Machine-learning estimates for possibly hypothetical materials:

[ML-DFT (r2SCAN)] CsIO6Pt (No. 149): electron effective mass = 2.44 m_e
[ML-r2SCAN+rVV10] LaSbSe (No. 62), (001) facet: ionization potential = 5.06 eV
[ML-DFT (r2SCAN)] F33In4Sr6Y3 (No. 20): electronic permittivity = 2.29
[ML-r2SCAN+rVV10 with HSE06 band edges] ZnAs(100) contacted by LaZn5(0001) (remark: this method failed a lab check): electron barrier = 0.77 eV
[ML-r2SCAN+rVV10] Br5H7Nb10O (No. 2): formation energy = -0.61 eV/atom
[ML-r2SCAN+rVV10] Al2EuS2Se2 (No. 66): shear modulus = 24.3 GPa
[ML-r2SCAN with HSE06 band edges] La3O6Y (No. 148), zirconium atom occupying an yttrium lattice site (remark: further charges may be stable): transition level above valence band (0/-1) = 5.10 eV
[ML-r2SCAN with HSE06 band edges] ordered K2Hf0.5Ti0.5ReO6 (No. 1), magnesium atom occupying a rhenium lattice site, growth conditions most conducive to defect formation (remark: further charges may be stable): formation energy with Fermi level in mid gap = 2.06 eV